* Ba₇Ag₁₁SnF₅₂ (R3̄m): ML-r²SCAN permittivity at 633 nm (ε1) 2.8
* Ba₂CdSnN (P4/mmm): ML-r²SCAN+rVV10 permittivity at 633 nm (ε1) 2.9
* Mg₇Ga₂ (P3̄1m): ML-r²SCAN permittivity at 633 nm (ε1) -34.2
* Li₅Pd₆Cu (R3m): ML-r²SCAN permittivity at 633 nm (ε1) -6.2
* Zr₆Pb₂O (P4/mnc): ML-r²SCAN permittivity at 633 nm (ε1) 1.0
* HfTa2B2 (P4/mbm): ML-r²SCAN permittivity at 633 nm (ε1) 4.3
* Sn₆O₂P (P3̄1m): ML-r²SCAN permittivity at 633 nm (ε1) 3.7
* Ca₂IrSn₂ (C2/m): ML-r²SCAN permittivity at 633 nm (ε1) 2.4
* Tl₅PbSi₃ (P2₁/m): ML-r²SCAN permittivity at 633 nm (ε1) 0.3
* LaSrCu₂Sb₂ (P3̄m1): ML-r²SCAN+rVV10 permittivity at 633 nm (ε1) 10.6
* Y₂Pd₄In₅ (Fmmm): ML-r²SCAN permittivity at 633 nm (ε1) -4.6
* LaIrPdHf2 (P21212): ML-r²SCAN permittivity at 633 nm (ε1) -0.1